# Output of a DFT surrogate for real and hypothetical materials

Co₃RhCa₂Sb₄ (space group P4̄m2, No. 115) was studied in ML-r2SCAN, where its imaginary permittivity ε″ at 633 nm equals 12.8.
GaPdSrSi₂ (space group I4̄m2, No. 119) was studied in ML-r2SCAN, where its imaginary permittivity ε″ at 633 nm equals 18.0.